Th₄C₅ (Pbam, No. 55), Thᵢ diffusion, path: the easiest; ML-r2SCAN on a learned potential's paths; E_mig 1.06 eV
Y8Cu7MgO20 (P1), Y migration by the interstitial mechanism, charge: 2, path: the easiest; ML-r2SCAN on a learned potential's paths; E_mig 2.28 eV
ordered Cd₀.₇₅Zn₀.₂₅Se (I4̄2m, No. 121), Seᵢ diffusion, path: the easiest; ML-r2SCAN on a learned potential's paths; E_mig 0.32 eV
SrMg₂O₃ (Cmmm, No. 65), migration of the strontium vacancy, ion charge: 2, path: the easiest; ML-HSE06 on a learned potential's paths; E_mig 1.83 eV
CaMgZn2Te4 (P4mm), Zn migration by the vacancy mechanism, charge: 2, path: the easiest; ML-r2SCAN+rVV10 on a learned potential's paths; E_mig 0.69 eV
Ra₂ZnSb₂ (Ibam, No. 72), Sbᵢ diffusion, path: the easiest; ML-HSE06 on a learned potential's paths; E_mig 0.49 eV
La5Ir2As (I4/mcm), La migration by the interstitial mechanism, path: the easiest; ML-r2SCAN on a learned potential's paths; E_mig 0.29 eV
CsTl3Sn4S6 (P-1), Sn migration by the interstitial mechanism, charge: 2, path: the easiest; ML-HSE06 on a learned potential's paths; E_mig 0.43 eV
Li₂NiO₂ (P3̄m1, No. 164), migration of the nickel vacancy, ion charge: 1, path: the easiest; ML-r2SCAN on a learned potential's paths; E_mig 1.76 eV
AlGeO₄ (C2/m, No. 12), Alᵢ diffusion, ion charge: 3, path: the easiest; ML-HSE06 on a learned potential's paths; E_mig 0.86 eV
La₆Cu₂Pt₃Au₃ (P3̄1m, No. 162), Auᵢ diffusion, path: the easiest; ML-r2SCAN on a learned potential's paths; E_mig 0.60 eV
PbHfGe3O9 (P-6c2), Pb migration by the interstitial mechanism, charge: 2, path: the easiest; ML-HSE06 on a learned potential's paths; E_mig 0.86 eV